Within ML-r²SCAN+rVV10 with HSE06 band edges, the RuAl(110)/1L-ZrS3 junction (remark: this method failed a lab check) is found to have a Φ_Bn of 0.2 eV. The (211) surface of TiMn4V3 (Im-3m) was studied in ML-DFT (r2SCAN), where its surface energy equals 2.3 J m⁻². monoclinic C12H7NiN6O2 (P21, No. 4) was studied in ML-r²SCAN+rVV10, where its hole eff. mass equals 9 m₀. Within ML-HSE06 + spin-orbit coupling, the GaAs/Ga0.8125In0.1875P heterojunction on a (001) In0.3125Ga0.6875P substrate (remark: this method failed a lab check) is found to have a hole barrier from the first layer into the second layer of 0.5 eV. cubic Dy2 Ga1 Ru1 (Fm-3m, No. 225) was studied in ML-DFT (r2SCAN), where its incompressibility equals 100 GPa. La3Au4Sn2 (C2/m) was studied in ML-DFT (r2SCAN), where its incompressibility equals 78 GPa. Within ML-r²SCAN+rVV10, a-SiBOx (Si:B = 96:4) (remark: a learned potential made the glass) is found to have a per-atom formation energy of -3.0 eV atom⁻¹. orthorhombic Ag1 P1 Rb2 (Cmcm, No. 63) was studied in ML-r²SCAN+rVV10, where its predicted band gap equals 1.3 eV. A B self-interstitial (B_i) in triclinic B1 C1 Li1 (P-1, No. 2) (in the growth that favours it most) was studied in ML-r²SCAN with HSE06 band edges (remark: further charges may be stable), where its formation energy for E_F in the middle of the band gap equals 3.7 eV. monoclinic Ge2 O6 Sr1 Zn1 (C2/c, No. 15) was studied in ML-DFT (r2SCAN), where its hole eff. mass equals 3.0 m₀. tetragonal Al8 Cr4 Fe13 Tb1 (I4/mmm, No. 139) was studied in ML-DFT (r2SCAN) (remark: 4f levels left out), where its predicted band gap equals 0.0 eV. Within ML-r²SCAN+rVV10, the (10-11) surface of Y2S (P63/mmc) is found to have a work function Φ of 3.2 eV.